Estimates for ideal, clean interfaces

surrogate r2SCAN+rVV10 predicts that a film of P63/mmc TaS2 (0001) on P4/mbm V3B2 (201) has a work of interfacial separation of 2.19 J/m2.
surrogate r2SCAN+rVV10 predicts that a film of P6/mmm VB2 (10-11) on Im-3m W (100) has a work of interfacial separation of 4.83 J/m2.
surrogate r2SCAN+rVV10 predicts that a film of P63/mmc ScTe (10-11) on Fm-3m Rh (111) has a work of interfacial separation of 3.6 J/m2.
surrogate r2SCAN+rVV10 predicts that Fm-3m Ag(100) on P63/mcm Y5Ge3(0001) has a work of interfacial separation of 2.14 J/m2.
surrogate r2SCAN+rVV10 predicts that a film of Pm-3m TmIn3 (110) on Cmcm ScGe (010) has a work of interfacial separation of 1.61 J/m2.
surrogate r2SCAN+rVV10 gives a film of Fm-3m Ni (100) on Fm-3m Rb2O (111) (remark: this method failed a lab check: work of separation) a work of interfacial separation of 0.62 J/m2.
surrogate r2SCAN+rVV10 predicts that Pnma Ni2Si(001) on P42/mnm MgH2(100) (remark: this method failed a lab check: work of separation) has a work of interfacial separation of 1.96 J/m2.
surrogate r2SCAN+rVV10 predicts that a film of Fm-3m Pd (110) on Im-3m Nb (100) has a work of interfacial separation of 4.91 J/m2.
surrogate r2SCAN+rVV10 gives a film of I4/mmm TaNi2 (001) on P4/nmm BaHI (001) (remark: this method failed a lab check: work of separation) a work of interfacial separation of 0.65 J/m2.
surrogate r2SCAN+rVV10 predicts that P63/mmc La(0001) on R-3m RbLaS2(0001) (remark: this method failed a lab check: work of separation) has a work of interfacial separation of 0.19 J/m2.
surrogate r2SCAN+rVV10 gives a film of P63/mmc Tl (10-11) on Pnma NiSi (001) a work of interfacial separation of 1.44 J/m2.
surrogate r2SCAN+rVV10 gives a film of I4/mmm TiAl3 (101) on C2/c Y2SiO5 (11-1) (remark: this method failed a lab check: work of separation) a work of interfacial separation of 1.54 J/m2.
surrogate r2SCAN+rVV10 gives a film of P41212 Ti5Si4 (001) on I41/amd Mg2NF (001) (remark: this method failed a lab check: work of separation) a work of interfacial separation of 1.63 J/m2.
surrogate r2SCAN+rVV10 predicts that a film of P-3m1 MgAl2C2 (0001) on P-3m1 TiS2 (0001) has a work of interfacial separation of 1.42 J/m2.
surrogate r2SCAN+rVV10 predicts that a film of Fm-3m Cu (111) on P42/mnm GeO2 (101) (remark: this method failed a lab check: work of separation) has a work of interfacial separation of 1.52 J/m2.
surrogate r2SCAN+rVV10 gives Cu3Au(111) on YOF(0001) (rhombohedral oxyfluoride structure) (remark: this method failed a lab check: a work of adhesion's change between two substrates) a work of separation (WoS) of 0.42 J/m2.
surrogate r2SCAN+rVV10 predicts that a film of Pm-3m SrHg (100) on Pnma LaInO3 (100) (remark: this method failed a lab check: work of separation) has a work of interfacial separation of 1.77 J/m2.
surrogate r2SCAN+rVV10 gives a film of Pm-3m ZrRh3 (100) on P63/mmc Hf3Al3C5 (0001) a work of interfacial separation of 4.66 J/m2.
surrogate r2SCAN+rVV10 predicts that a film of Fd-3m YIr2 (110) on P63/mcm Ti5Si3 (10-10) has a work of interfacial separation of 5.9 J/m2.
surrogate r2SCAN+rVV10 predicts that a film of I4/mcm Mo2B (001) on Pm-3m NbIr3 (100) has a work of interfacial separation of 6.58 J/m2.
surrogate r2SCAN+rVV10 predicts that Im-3m Ta(110) on I41/a SrZnF4(112) (remark: this method failed a lab check: work of separation) has a work of interfacial separation of 1.43 J/m2.
surrogate r2SCAN+rVV10 gives the TiSi (001)–CuPd (110) interface (remark: this method has passed no lab check, and failed one on pairs that react) a work of separation (WoS) of 3.66 J/m2.
surrogate r2SCAN+rVV10 predicts that a film of Pnma Ca2Ge (100) on Pbcn AlTaO4 (010) has a work of interfacial separation of 1.43 J/m2.
surrogate r2SCAN+rVV10 predicts that a film of Pm-3m FeCo (110) on P21/c SrNb2O6 (010) (remark: this method failed a lab check: work of separation) has a work of interfacial separation of 1.29 J/m2.
surrogate r2SCAN+rVV10 predicts that a film of P63/mmc TiSe (10-10) on P-3m1 SiTe2 (0001) has a work of interfacial separation of 0.76 J/m2.
surrogate r2SCAN+rVV10 gives a film of P63/mmc Hf (0001) on Cmce LaOS (110) (remark: this method failed a lab check: work of separation) a work of interfacial separation of 2.49 J/m2.
surrogate r2SCAN+rVV10 gives a film of I41md NbP (001) on Fm-3m Pt (111) a work of interfacial separation of 5.52 J/m2.
surrogate r2SCAN+rVV10 gives a film of Fm-3m Pt (110) on P-6m2 WC (10-10) a work of interfacial separation of 4.83 J/m2.
surrogate r2SCAN+rVV10 predicts that a film of Pm-3m SmRh (100) on C2/m TaSb2 (20-1) has a work of interfacial separation of 2.83 J/m2.
surrogate r2SCAN+rVV10 predicts that the C-terminated W2C (110)–Fe (110) interface (remark: this method has passed no lab check, and failed one on pairs that react) has a work of separation (WoS) of 3.73 J/m2.
surrogate r2SCAN+rVV10 predicts that R-3m PtCoO2(0001) on P63/mmc AuSn(10-11) has a work of interfacial separation of 3.82 J/m2.
surrogate r2SCAN+rVV10 predicts that a film of Pnma Ba3GeO (010) on R-3m NaInS2 (10-14) has a work of interfacial separation of 0.7 J/m2.